ML-HSE06 with spin–orbit coupling gives Hg0.5625Cd0.3125Mg0.125Te/Zn0.3125Mg0.6875Te on CdTe(001) (remark: this method failed a lab check) a conduction band offset ΔEc (positive if lower in Hg0.5625Cd0.3125Mg0.125Te) of 1.32 eV. ML-HSE06 with spin–orbit coupling gives the InPSb (Sb fraction 0.375)/ZnS0.25Se0.25Te0.5 heterojunction, pseudomorphic on InP(001) (remark: this method failed a lab check) a conduction band offset ΔEc (positive if lower in InP0.625Sb0.375) of 0.64 eV. ML-HSE06 with spin–orbit coupling gives the CdSSe (Se fraction 0.875)/HgCdS (Hg fraction 0.3125) heterojunction, pseudomorphic on AlAs0.5625Sb0.4375(001) (remark: this method failed a lab check) a conduction band offset ΔEc (positive if lower in CdS0.125Se0.875) of -0.27 eV. ML-HSE06 with spin–orbit coupling gives Al0.125Ga0.875As0.75P0.25/GaAs on GaAs(110) (remark: this method failed a lab check) a conduction band offset ΔEc (positive if lower in Al0.125Ga0.875As0.75P0.25) of -0.16 eV. ML-HSE06 with spin–orbit coupling gives the GaAsSb (Sb fraction 0.4375)/In0.3125Al0.6875As0.9375P0.0625 heterojunction, pseudomorphic on GaAs(001) (remark: this method failed a lab check) a conduction band offset ΔEc (positive if lower in GaAs0.5625Sb0.4375) of 0.03 eV. ML-HSE06 with spin–orbit coupling predicts that In0.375Ga0.625As/Ge on GaAs(001) (remark: this method failed a lab check) has a conduction band offset ΔEc (positive if lower in In0.375Ga0.625As) of 0.30 eV. ML-HSE06 with spin–orbit coupling predicts that the GaP/GaAsP (P fraction 0.9375) heterojunction, pseudomorphic on AlP(001) (remark: this method failed a lab check) has a conduction band offset ΔEc (positive if lower in GaP) of 0.02 eV. ML-HSE06 with spin–orbit coupling gives the GeSn (Sn fraction 0.125)/SiGe (Ge fraction 0.71875) heterojunction, pseudomorphic on Cd0.5625Mg0.4375Te(001) (remark: this method failed a lab check) a conduction band offset ΔEc (positive if lower in Ge0.875Sn0.125) of 0.10 eV. ML-HSE06 with spin–orbit coupling predicts that the AlAsSb (Sb fraction 0.75)/Zn0.0625Cd0.5625Mg0.375S0.375Te0.625 heterojunction, pseudomorphic on ZnTe(001) (remark: this method failed a lab check) has a conduction band offset ΔEc (positive if lower in AlAs0.25Sb0.75) of -0.51 eV. ML-HSE06 with spin–orbit coupling gives the In0.5Ga0.5As0.8125P0.1875/HgMgS (Hg fraction 0.375) heterojunction, pseudomorphic on InAs(001) (remark: this method failed a lab check) a conduction band offset ΔEc (positive if lower in In0.5Ga0.5As0.8125P0.1875) of 0.30 eV. ML-HSE06 with spin–orbit coupling predicts that CdTe/CdS0.1875Te0.8125 on CdTe(001) (remark: this method failed a lab check) has a conduction band offset ΔEc (positive if lower in CdTe) of -0.22 eV. ML-HSE06 with spin–orbit coupling gives the In0.9375Al0.0625As0.6875Sb0.3125/In0.4375Al0.5625As0.3125P0.1875Sb0.5 heterojunction, pseudomorphic on InP(001) (remark: this method failed a lab check) a conduction band offset ΔEc (positive if lower in In0.9375Al0.0625As0.6875Sb0.3125) of 0.89 eV.